Surrogate-model predictions

ML-r2SCAN gives Mo on Si moving with a neighbouring V_Si in NiSi2 (fluorite-type) a migration barrier of 1.93 eV.
surrogate r2SCAN gives interstitial Ta atoms [+4] in θ-Al2O3 a migration barrier of 1.91 eV.
surrogate r2SCAN predicts that arsenic hopping via vacancies in LiTaO3 (R3c) (rhombohedral, on O's site, paired with a vacancy of O, charge -1) has an energy barrier for diffusion (excluding formation) of 3.58 eV.
ML-estimated r2SCAN predicts that interstitial W atoms in the +1 charge state in monoclinic ZrO2 has a migration barrier of 2.88 eV.
ML-r2SCAN gives W_int in charge state +6 in monoclinic HfO2 a migration enthalpy of 2.43 eV.
ML-predicted r2SCAN predicts that Zr_i [+4] in CaF2 (Fm-3m) (fluorite-type) has a rate-limiting migration barrier of 3.13 eV.
surrogate r2SCAN predicts that Pd in interstitial configuration in the +2 charge state in Si2N2O (orthorhombic) has a rate-limiting migration barrier of 0.57 eV.
estimated r2SCAN gives F on Rh moving with a neighbouring V_Rh in Rh (fcc) a migration enthalpy of 1.16 eV.
ML-r2SCAN gives interstitial zirconium diffusion in BAs (F-43m) (zinc-blende, charge +2) a migration barrier of 2.63 eV.
estimated r2SCAN gives W migration by the interstitial mechanism in MoS2 (P63/mmc) (bulk 2H, charge 0) a hopping barrier for long-range diffusion of 1.47 eV.
surrogate HSE06 predicts that Au_Ge–V_Ge pair [+1] in germanium has a migration barrier of 0.95 eV.
surrogate HSE06 predicts that vacancy-mediated P_O (V_O partner) in the +3 charge state in Ga2O3 (C2/m) (β-phase) has a diffusion barrier of 2.28 eV.